README: all listed values are machine-learned estimates of what the stated method would give and should not be cited as calculations or measurements. Some random noise has been added.

Within surrogate HSE06 hybrid DFT, the association energy (> 0 is attractive) for neutral defects for Ga on Cu's site next to Si on Cu's site in Cu2O (Pn-3m) comes to 2.17 eV.
With surrogate r2SCAN meta-GGA, the segregation energy (minimum dopant energy over interface sites minus its energy within the semiconductor) for one tungsten atom in an interstitial position where Mo (bcc) meets Ge (110) (remark: an idealized interface) is about -3.61 eV.
In this work, the minimum segregation energy (interface minus semiconductor interior, at the most favourable site) for the Mg_Si substitutional defect in the interfacial region of ZrSi2/Si (110) (remark: an idealized interface) at the surrogate r2SCAN meta-GGA level is about -2.96 eV.
The value we adopt for the surrogate r2SCAN meta-GGA relaxed work of adhesion of CuAu (101) on TaN (110) (rock salt type) with 2.4 atoms/nm² of hydrogen where the two meet (remark: not checked against measurements) is 1.7 J/m2.
If surrogate HSE06 hybrid DFT is used for a vacancy of O next to Si on Zn's site in wurtzite ZnO (P63mc), the resulting association energy (positive means attraction) for neutral defects is -0.54 eV.
